Source of all values: a machine-learned model estimating the named method's output, not calculations or measurements. Some random noise has been added.

The short answer is that the ML-r²SCAN segregation energy per atom (most stable interface position minus a position inside the semiconductor) for F at an interstitial site placed at the potassium (bcc)-on-silicon(001) interface (remark: an idealized interface) is about -4.0 eV.
Next is the Pd_Mo–Cu_Mo pair in 2H-MoS2, where ML-HSE06 puts the association energy (neutral defects, energy cost of separating the pair) at 0.89 eV.
Note that the ML-r²SCAN relaxed adhesion energy (work per area to split the interface, minimized over which surface keeps the impurity) for rhodium(001) on lanthanum phosphate (010) with 7.0e14 atoms/cm² of S between them (remark: not checked against measurements) is about 0.1 J m-2.
Q: What is the ML-r²SCAN segregation energy (negative when the best interface site is more stable than a site inside the semiconductor) for the W_i defect at the silicon(110) face beneath a layer of platinum (fcc) (remark: an idealized interface)? A: about -2.25 eV.
Question: For the B_i defect in the interfacial region of a-Zr0.8Sc0.2O1.9/germanium(001) (remark: an idealized interface; a learned potential made the glass), what is the segregation energy (dopant energy at the best interface site minus that inside the semiconductor) in ML-r²SCAN? Answer: -5.6 eV.
For a system consisting of the Bi_S–Cr_i pair in 2H-S2W (P6_3/mmc), the ML-HSE06 Eb (neutral pair from neutral constituents, positive if bound) is 0.9 eV.
Applied to O on Ge's site next to interstitial Pt in diamond-cubic Ge (Fd-3m), ML-HSE06 gives the pair binding energy (neutral defects, positive = bound) as 1.9 eV.
The segregation energy per dopant atom that ML-r²SCAN assigns to the titanium digermanide/silicon(111) interface with a substitutional Mg atom (remark: an idealized interface) is -2.25 eV.
The attachment energy (one extra neutral interstitial joining a neutral cluster, positive if bound) that ML-HSE06 assigns to the SbV complex in diamond-cubic Ge (Fd-3m) with Cu at an interstitial site attached is 3.3 eV.
Evaluating the bulk-to-interface segregation energy for the Zn interstitial at the germanium(001) face beneath a layer of rhodium silicide (FeSi type) (remark: an idealized interface) with ML-r²SCAN gives -2.26 eV.
For the bismuth(0001)/Ti-terminated Ti2AlN(0001) interface after the addition of a sheet density of 4.9e14 Cl atoms per cm² (remark: this method has passed no lab check, and failed one on pairs that react), the work of separation at the ML-r2SCAN+rVV10 level of theory is 0.68 J m-2.
Using ML-r²SCAN, we find that the interfacial segregation energy for TaRh3 on silicon(001) with Zn on the Si sublattice at the interface (remark: an idealized interface) is -2.1 eV.
Next is the ruthenium(0001)/molybdenum trioxide (100) junction incorporating N at 8.7 atoms per nm² (remark: this method failed a lab check: a work of adhesion's change between two substrates), where ML-r2SCAN+rVV10 puts the work of separation (relaxed, with the impurity staying on whichever surface gives the lower energy) at 0.4 J m-2.
Applied to calcium zirconate (001) coated with titanium aluminide (101), with F at 0.14 monolayer coverage at the boundary (remark: this method failed a lab check: a work of adhesion's change between two substrates), ML-r2SCAN+rVV10 gives the relaxed work of separation (impurity left on the energetically preferred surface) as 1.70 J m-2.
The ML-HSE06 number for the association energy for neutral defects (> 0 is attractive) of the $\mathrm{La_{Ge}}$-$\mathrm{H_{i}}$ associate in diamond-cubic Ge is 2.4 eV.
